Surrogate-model predictions

Within ML-predicted r2SCAN+rVV10, cubic LaSn3 (110) grown on rhombohedral GaF3 (01-12) (remark: this method failed a lab check: work of separation) is found to have a work of separation W_sep of 1.1 J m⁻². tetragonal NbAs (001) grown on orthorhombic K2S3 (010) was studied in ML-predicted r2SCAN+rVV10 (remark: this method failed a lab check: work of separation), where its work of separation W_sep equals 3 J m⁻². Within ML-predicted r2SCAN+rVV10, P63/mmc Lu(0001) on P-3m1 SrMg2N2(0001) (remark: this method failed a lab check: work of separation) is found to have a work of separation W_sep of 1.9 J m⁻². Within ML-predicted r2SCAN+rVV10, cubic YSb (100) grown on hexagonal Hf (0001) is found to have a work of separation W_sep of 2.2 J m⁻². 413 MAX phase AlTi4N3 (0001) grown on pyrite-type RuTe2 (111) was studied in ML-predicted r2SCAN+rVV10 (remark: this method failed a lab check: work of separation), where its work of separation W_sep equals 3.2 J m⁻². P-3m1 Ta2C(0001) on P21/c SrBiO3(011) was studied in ML-predicted r2SCAN+rVV10 (remark: this method failed a lab check: work of separation), where its work of separation W_sep equals 3.8 J m⁻². Within ML-predicted r2SCAN+rVV10, Ni (001) on a RuB2 (110) (ruthenium diboride type) substrate (remark: this method has passed no lab check, and failed one on pairs that react) is found to have a work of separation W_sep of 4.5 J m⁻². Within ML-predicted r2SCAN+rVV10, delafossite PtCoO2 (0001) grown on cubic YPt3 (100) is found to have a work of separation W_sep of 4.9 J m⁻². hexagonal Ru (10-11) grown on tetragonal Bi2O2Se (112) was studied in ML-predicted r2SCAN+rVV10 (remark: this method failed a lab check: work of separation), where its work of separation W_sep equals 2.1 J m⁻². cubic HfN (100) grown on hexagonal BeO (11-20) was studied in ML-predicted r2SCAN+rVV10 (remark: this method failed a lab check: work of separation), where its work of separation W_sep equals 2.6 J m⁻². hexagonal NiSb (0001) grown on hexagonal YB2 (11-20) was studied in ML-predicted r2SCAN+rVV10, where its work of separation W_sep equals 3.5 J m⁻². kagome CoSn (20-21) grown on cubic MgAg (111) was studied in ML-predicted r2SCAN+rVV10, where its work of separation W_sep equals 2 J m⁻². D022 NbGa3 (001) grown on cubic LaRu2 (110) was studied in ML-predicted r2SCAN+rVV10, where its work of separation W_sep equals 3.4 J m⁻². Within ML-predicted r2SCAN+rVV10, monoclinic LuNbO4 (010) grown on hexagonal YCuO2 (10-10) is found to have a work of separation W_sep of 1.3 J m⁻². L12 CuAu3 (111) grown on cubic Ge (100) was studied in ML-predicted r2SCAN+rVV10 (remark: this method failed a lab check: work of separation), where its work of separation W_sep equals 1.8 J m⁻². Pnma SrHfO3(001) on Pm-3m CsPbBr3(110) was studied in ML-predicted r2SCAN+rVV10, where its work of separation W_sep equals 1 J m⁻². Within ML-predicted r2SCAN+rVV10, fcc Au (100) grown on hexagonal PdTe (10-10) is found to have a work of separation W_sep of 1.4 J m⁻². Within ML-predicted r2SCAN+rVV10, cubic FeRh (110) grown on cubic CaSe (100) (remark: this method failed a lab check: work of separation) is found to have a work of separation W_sep of 1.4 J m⁻². Within ML-predicted r2SCAN+rVV10, cubic Sc3InN (100) grown on tetragonal NbP (101) is found to have a work of separation W_sep of 3.2 J m⁻². Fm-3m Ni(111) on R-3m RbDyO2(10-14) was studied in ML-predicted r2SCAN+rVV10 (remark: this method failed a lab check: work of separation), where its work of separation W_sep equals 1.1 J m⁻². Within ML-predicted r2SCAN+rVV10, C15 ScNi2 (110) grown on fcc Co (100) is found to have a work of separation W_sep of 4.1 J m⁻². Within ML-predicted r2SCAN+rVV10, cubic Co2MnSi (111) grown on cubic LaPb3 (111) is found to have a work of separation W_sep of 2.5 J m⁻². Cu (111) on a C (110) (diamond structure) substrate was studied in ML-predicted r2SCAN+rVV10 (remark: this method failed its lab check), where its work of separation W_sep equals 3.2 J m⁻². Mg (0001) on a Si2N2O (010) (sinoite type) substrate was studied in ML-predicted r2SCAN+rVV10 (remark: this method failed its lab check), where its work of separation W_sep equals 1.7 J m⁻². Within ML-predicted r2SCAN+rVV10, Fm-3m Pt(111) on Immm Rb2PtS2(011) (remark: this method failed a lab check: work of separation) is found to have a work of separation W_sep of 1 J m⁻². C15 LuIr2 (110) grown on tetragonal Nb5Si3 (110) was studied in ML-predicted r2SCAN+rVV10, where its work of separation W_sep equals 5.3 J m⁻². I41md TaP(103) on P63mc ZnO(10-10) was studied in ML-predicted r2SCAN+rVV10 (remark: this method failed a lab check: work of separation), where its work of separation W_sep equals 1.5 J m⁻². rock-salt TbTe (100) grown on antiperovskite Ti3AlN (100) was studied in ML-predicted r2SCAN+rVV10, where its work of separation W_sep equals 1.4 J m⁻². Within ML-predicted r2SCAN+rVV10, I4/mcm Ta2B(101) on Fm-3m LuS(100) is found to have a work of separation W_sep of 2.9 J m⁻². Within ML-predicted r2SCAN+rVV10, P-6m2 WC(10-10) on P213 PtAl(110) is found to have a work of separation W_sep of 3.1 J m⁻². Within ML-predicted r2SCAN+rVV10, tetragonal ZrAl3 (001) grown on orthorhombic SrNbO3 (010) is found to have a work of separation W_sep of 2.4 J m⁻². Within ML-predicted r2SCAN+rVV10, trigonal MgBe2N2 (0001) grown on orthorhombic Li2PdO2 (011) is found to have a work of separation W_sep of 1 J m⁻².